Properties predicted by machine learning (not simulated directly)

[ML-r2SCAN+SOC] Ca₄P₂Te (I4/mmm): conduction spin splitting = 0 meV
[ML-r2SCAN+SOC] SrGeN₂ (C2/c): conduction spin splitting = 0 meV
[ML-r2SCAN+SOC] KSi (I41/acd): conduction spin splitting = 0 meV
[ML-r2SCAN+SOC] magnesium platinum hafnium oxide (Mg₁₅PtHf₈O₃₂) (P1): conduction spin splitting = 13 meV
[ML-r2SCAN+SOC] La₃B₅ZrO₁₄ (P321): conduction spin splitting = 4 meV
[ML-r2SCAN+SOC] C₂H₈Zn₃NSb₃As₈ (Aem2): conduction spin splitting = 1 meV
[ML-r2SCAN+SOC] Au₂(O₂)F₆ (P2₁): conduction spin splitting = 19 meV
[ML-r2SCAN+SOC] Ca₁₆Si₇SnTe₂₈Se₄ (Cc): conduction spin splitting = 0 meV
[ML-r2SCAN+SOC] C₁₄H₂₀AuNS (P1̄): conduction spin splitting = 0 meV
[ML-r2SCAN+SOC] AgSnO(VO4) (C2/c): conduction spin splitting = 0 meV
[ML-r2SCAN+SOC] Sr₃Ca₉Hf₃In₈MoO₃₂ (P3̄m1): conduction spin splitting = 0 meV
[ML-r2SCAN+SOC] cesium nickel gallium fluoride (CsNiGaF₆) (Imma): conduction spin splitting = 0 meV